Values estimated by a neural network for real and hypothetical materials (not first-principles results)

* MoZn2Ga (P4/mmm): ML-DFT (r2SCAN) bulk modulus 151 GPa
* KBa5Ru2H13O (P4/m): ML-DFT (r2SCAN) bulk modulus 45.1 GPa